Ba₃MgAg₂ (P4/mmm, tetragonal)
functional: ML-r2SCAN meta-GGA
formation energy: -0.2 eV per atom

SrEuBi4 (P6/mmm)
functional: ML-r2SCAN meta-GGA
formation energy: -0.7 eV per atom

NbO on In2AsP(001)
functional: ML-r2SCAN meta-GGA
interface energy: -0.3 J/m²

Ga2SnSe4 (I422)
functional: ML-HSE06 hybrid DFT
predicted band gap: 1.7 eV

amorphous Zr37Hf35Al23Sr5 oxynitride with 32% N
functional: ML-r2SCAN+rVV10
remark: a learned potential made the glass
Young's modulus: 146 GPa

Sc2CoNi3 (P63/mmc)
functional: ML-r2SCAN meta-GGA
bulk modulus: 147 GPa

Ca2AuGeSi2 (C2/m)
functional: ML-r2SCAN meta-GGA
plasma frequency: 2.4 eV

TiAl (101) on top of SrO-terminated SrTiO₃ (001)
functional: ML-r2SCAN+rVV10 with HSE06 band edges
electron barrier: 0.0 eV

rock-salt NiO (100) grown on cubic ZnSe (110)
functional: ML-r2SCAN+rVV10
remark: this method failed a lab check
work of separation: 0.5 J/m²

Mo5Cu3B (P63/mcm)
functional: ML-r2SCAN, quasi-harmonic to first order
mean linear thermal expansion at 300 K by r2SCAN: 8 10⁻⁶/K

ordered In₀.₅Al₀.₅Sb (I-42d, tetragonal), point defect Alᵢ, in the growth limit that most favours this defect
functional: ML-r2SCAN+rVV10 with HSE06 band edges
remark: further charges may be stable
formation energy with Fermi level in mid gap: 2.4 eV

rock-salt TbAs (100) grown on tetragonal MnO₂ (101)
functional: ML-r2SCAN+rVV10
remark: this method failed a lab check
work of separation: 1.9 J/m²

InZr₃F₁₅ (R-3c, rhombohedral)
functional: ML-HSE06 hybrid DFT
predicted band gap: 7.9 eV

(13-1)-oriented Li₂CuSiO₄ surface (C2/c, monoclinic)
functional: ML-r2SCAN meta-GGA
ionization potential: 5.2 eV

Tl₃CuCa₂F₉ (C2/m, monoclinic)
functional: ML-r2SCAN meta-GGA
mean electron effective mass: 23 electron masses

AgCd₂AlO₄ (I-42m, tetragonal), point defect Hᵢ
functional: ML-r2SCAN with HSE06 band edges
remark: further charges may be stable
transition level above valence band (+1/0): 1.4 eV